Surrogate-model predictions for known or invented materials:

La3AgO6 (P2/m), at 300 K by ML-DFT (r2SCAN) => median lifetime (heat carriers) 7 ps
Ag1 In6 Mg5 (R3, #146) by ML-DFT (r2SCAN) => absorption of a small sphere in water (400 to 700 nm) 5.6 μm²/μm³
Co2 In2 Si3 (P6$_{3}$/mmc, #194) by ML-DFT (r2SCAN) => cohesive energy 4.1 eV/atom
Ce3 O1 Tl1 (Pm-3m, #221) by ML-r2SCAN+rVV10 => size of the spin polarisation at Fermi level 8 %
Al3 Li2 S8 Sc3 (R-3m, #166) by ML-r2SCAN+rVV10 => permittivity at 633 nm (ε1) 3
Au11 Ca1 Ge1 Th3 W6 (Pmmm, #47) by ML-DFT (r2SCAN) => interband ε2 (1.5 eV) 27
Ca1 K1 O12 Sr1 Ti4 Y1 (Amm2, #38) by ML-hybrid DFT (HSE06) => magnetic moment 0.00 μB/atom
Hf4 Ti3 Zr1 (Pmm2, #25) by ML-DFT (r2SCAN) => resistivity times mean free path along best axis 14 ×10⁻¹⁶ Ω m²